{"formula": "cubic Mn", "sg": "P4132, No. 213", "case": "dilute solid solution of palladium", "xc": "ML-r2SCAN meta-GGA", "enthalpy of dissolution of the solute from its elemental form [eV]": -0.7}
{"formula": "monolayer SnS on Nb2CS2", "xc": "ML-r2SCAN+rVV10 with HSE06 band edges", "remark": "this method failed a lab check", "n-type barrier height [eV]": 1.9}
{"formula": "Ge34Te49In17 glass", "xc": "ML-r2SCAN+rVV10", "remark": "a learned potential made the glass", "dens. [g cm⁻³]": 5.7}
{"formula": "Ba3Mg2Pt3O8", "sg": "C222", "xc": "ML-r2SCAN+U", "bulk modulus B_0 [GPa]": 104}
{"formula": "RuAl on CdSe(000-1)", "xc": "ML-r2SCAN meta-GGA", "specific interface energy γ_i [J/m^2]": 0.8}
{"formula": "rhombohedral MnGa2SiO6", "sg": "R3, No. 146", "xc": "ML-r2SCAN+U", "modulus of elasticity in shear [GPa]": 91}
{"formula": "cubic SrYTi2Ge2", "sg": "Pm-3m, No. 221", "xc": "ML-r2SCAN meta-GGA", "estimated electronic band gap [eV]": 0.0}
{"formula": "tetragonal NaBa3Ti5Ta3O21", "sg": "P-42m, No. 111", "xc": "ML-QSGW", "estimated electronic band gap [eV]": 4.7}